Estimates, from a fitted model

Columns: ML-estimated shear modulus [GPa]; ML-estimated Debye θ [K]; ML-estimated highest phonon frequency [THz]
Al(FeGe)2 is 71, 439, 12
Hf3GaC2 is 122, 437, 18
TaTi2CdCu3 is 57, 305, 8.4
SiC1.017B0.0075Al0.0075 is 180, 1084, 27
EuFe2Si1.2Ge0.8 is 60, 333, 12
Fe0.235Al0.705O is 106, 747, 22
cubic rubidium monophosphide (No. 225) is 9.1, 187, 13
ordered Li0.4Rb0.6Br0.6Cl0.4 is 8.7, 179, 7.8